Machine-learning estimates, not calculations

Q: What does ML-HSE06 give for Sc_i diffusion in 3C-SiC (F-43m) (singly positive)?
A: The migration barrier is 2.14 eV.